These calculated values have been blurred a little, so none is exact

approximate r2SCAN run on rock-salt TiC, O interstitial finished: migration barrier (in all three dimensions) = 4.47 eV